ML-r2SCAN+rVV10 gives the (101) Pu(BrO3)4 surface [P4_2/n] (from the bulk band edges) an E_vac − E_VBM of 8.3 eV.